Surrogate-model predictions

crystal; space group; system; method; remark; result
h-BN; P63/mmc; nearest-neighbour configuration of substitutional La on the B site and one Sr atom in place of a host B atom; estimated HSE06; shallow levels aren't counted; transition level above valence band (-1/-2) 5.46 eV
β-Si3N4; -; Si monovacancy adjacent to the B_Si substitutional defect; ML-predicted HSE06; shallow levels aren't counted; -1/-2 charge-state transition energy above the VBM 1.78 eV
zinc-blende InP; -; F on P's site next to Sn on In's site; surrogate HSE06; shallow levels aren't counted; transition level above valence band (+1/0) 1.25 eV
zinc-blende BAs; -; W atom occupying a B site beside a Sc_B substitution; ML-HSE06; shallow levels aren't counted; thermodynamic charge transition level (+3/+2) from the valence band 0.27 eV
cubic Y2O3; Ia-3; nearest-neighbor pair of interstitial K and a Zr_Y substitution; ML-HSE06; shallow levels aren't counted; +1/0 ionization level above the VBM 4.91 eV
HfZrO4; Pc; Ti on Hf's site next to interstitial Cu, an ordered alloy; estimated HSE06; shallow levels aren't counted; thermodynamic +3/+2 level above the valence band 0.72 eV
silicon; -; substitutional tellurium complexed with substitutional vanadium; ML-predicted HSE06 hybrid DFT; shallow levels aren't counted; E(+/0) - E_VBM 1.08 eV
3C-SiC; -; complex of a nitrogen atom occupying a carbon site and an extra, interstitial manganese atom; surrogate HSE06; shallow levels aren't counted; E(+2/+1) − E_VBM 1.13 eV
cubic In2O3; -; Zr_In-Fe_i pair; ML-estimated HSE06; shallow levels aren't counted; location of ε(+2/+1) above the valence band edge 2.14 eV
rutile SnO2; P42/mnm; Be_Sn-H_i complex; surrogate HSE06; shallow levels aren't counted; thermodynamic +2/+1 level above the valence band 0.03 eV
polar orthorhombic HfO2; -; B occupying one Hf site and the C_Hf substitutional defect on neighbouring sites; ML-HSE06; shallow levels aren't counted; transition level above valence band (+1/0) 1.18 eV
crystalline InGaZnO4, with Ga and Zn ordered in rows; -; nearest-neighbor pair of tin on the indium site and beryllium replacing a gallium atom; ML-HSE06; shallow levels aren't counted; (+1/0) level measured from the valence band maximum 0.45 eV